Rough figures, taken from calculations and perturbed at random

hafnium zirconate (Pc, monoclinic), Zr-site Al neighboring O-site F (Al_Zr–F_O), an ordered alloy
functional: approximate hybrid DFT (HSE06)
transition level ε(-2/-1) measured from the VBM: 5.63 eV